Estimated by a model fitted to DFT

When Pnma Ru2Si(010) on P63/mmc V2AlC(10-10) is calculated with ML-r2SCAN+rVV10, the work of separation W_sep is 2.81 J m-2.

We ran ML-r2SCAN+rVV10 on orthorhombic CaBr₂(010) covered by zircon-type HfSiO₄(100) and found that its work of separation W_sep is 0.56 J m-2.